- La0.5Bi0.5Sc0.5Y0.5O3/BaHf0.75Ti0.25O3 on KTaO3(001): an ML model of a dielectric-dependent hybrid+SOC (remark: this method failed a lab check) valence band step from the second layer to the first layer 1.2 eV
- C7H5BrN2S (P-1): ML-r2SCAN+rVV10 average electron effective mass 5 m_0